We used a machine-learned model to estimate what the named method would give for every value below; these are not calculations or measurements. Some random noise has been added.

The estimated r2SCAN+rVV10 number for the relaxed work of separation (cost per unit area of detaching the film, with the impurity on the more favourable face) of Co(0001) bonded to monoclinic tungsten trioxide-type WO3(001) with C at a dose of 5.5e14 cm^-2 in between (remark: this method failed a lab check: a work of adhesion's change between two substrates) is 0.7 J/m2.
For a system consisting of 4H-type SiC(11-20) covered first with S at a dose of 8.4e14 cm^-2 and then with Sn(100) (remark: this method failed its lab check), the estimated r2SCAN+rVV10 work of separation (relaxed, with the impurity staying on whichever surface gives the lower energy) is 0.97 J/m².
We consider bixbyite In2O3 containing the Ti_i defect and one Cu atom in an interstitial position as nearest neighbours, for which the estimated HSE06 pairing energy (isolated neutral defects minus neutral pair, positive if bound) is 0.4 eV.
The short answer is that the estimated HSE06 neutral-pair binding energy (positive when the pair is more stable than its separate neutral parts) for O occupying one N site immediately neighbouring an interstitial Co atom in AlN is 0.9 eV.
Modelling a substitutional Ba atom with a single Ta atom replacing Ge as its nearest neighbour in Ge (Fd-3m) with estimated HSE06, one finds that the binding energy (separated minus paired, all defects neutral) is about 2.6 eV.
